Q: What does ML-HSE06 hybrid DFT give for the (0001) facet of trigonal yttrium oxide in No. 164 (from the bulk band edges)?
A: The conduction band minimum below the vacuum level is 1.40 eV.

Task: estimate the ML-HSE06 hybrid DFT result for the (001) facet of monoclinic K4Si5O12 in No. 15 (from the bulk band edges).
Answer: conduction band minimum below the vacuum level 0.46 eV

Q: What does ML-HSE06 hybrid DFT give for the (11-1) facet of triclinic barium hexafluorozirconate in No. 2 (from the bulk band edges)?
A: The conduction band minimum below the vacuum level is 1.99 eV.

Task: estimate the ML-HSE06 hybrid DFT result for the (100) facet of tetragonal Cs2TeF4 in No. 123 (from the bulk band edges).
Answer: conduction band minimum below the vacuum level 1.12 eV